Estimates, from a fitted model

Columns: ML-estimated highest optical mode frequency [cm-1]; ML-estimated volume per atom [Å³]; ML-estimated Young modulus [GPa]; ML-estimated enthalpy of formation from the elements [eV/atom]
AlTl2AsS4 = 495, 26, 24.9, -0.61
GaNb3S6 (No. 182) = 449, 19.2, 113, -1.15
Ir2Pt2Sc2Sn3Te8 = 233, 26, 70, -0.68
Sr2Fe0.34Ni0.66TeO6 = 755, 12.4, 142, -2.28
elpasolite-type BiBr6Cs2K = 178, 40, 18.6, -1.53
Cs3F9Sb2 = 532, 21, 20.9, -2.71
Cu3O12Ru4Zn = 659, 10.0, 192, -1.10
Sr0.96Ca0.04Gd2CoO5 = 720, 13.5, 161, -3.07